Compound & Symmetry & Case & Method & Remark & Result \\
\hline
amorphous SiO$_{2}$/HfO$_{2}$ stack with an oxide layer whose cations are 75% phosphorus and 25% holmium & - & - & ML-r²SCAN & a learned potential made the glass; this method failed a lab check; the HfO2 is largely crystalline & Vth change -0.399 V \\
Ga$_{5}$As$_{3}$O$_{15}$ & C2 & - & ML-r²SCAN, quasi-harmonic to first order & - & mean linear thermal expansion coefficient at room temperature from r2SCAN 4.1 10⁻⁶/K \\
Mg$_{7}$Sr$_{3}$Ge$_{4}$ & C2/m & neutral Mg monovacancy, in the magnesium-rich limit & ML-r²SCAN & - & E$_{f}$ 0.60 eV \\
amorphous La45S40Y9Ti6 oxide & - & - & ML-r²SCAN & a learned potential made the glass & energy of formation per atom -3.07 eV atom⁻¹ \\
Sc$_{7}$BiSi$_{8}$O$_{28}$ & P1 & - & ML-r²SCAN & - & compression modulus 152 GPa \\
Rh$_{2}$Pt$_{3}$Ir$_{10}$Cu$_{4}$V$_{4}$ & Pmm2 & - & ML-r²SCAN & - & room-temperature resistivity 24.2 μΩ cm \\
LiBe4As3 & R3m & - & ML-r²SCAN & - & static dielectric constant ε$_{0}$ 16.7 \\
Al alloyed with P (T = 700 K) & - & - & ML-r²SCAN & - & grain boundary segregation free energy -0.57 eV \\